ML-DFT (r2SCAN) gives Rb9Ca3ReP6O23 [P1] a shear modulus of 23.2 GPa.
ML-DFT (r2SCAN) predicts that GeO [P213] has a shear modulus of 17.2 GPa.
ML-DFT (r2SCAN) predicts that the La-V-Zn compound LaV6Zn7 [R-3] has a shear modulus of 53 GPa.
ML-DFT (r2SCAN) gives Ta3Sb2Se6 [P63/mcm] a shear modulus of 29.8 GPa.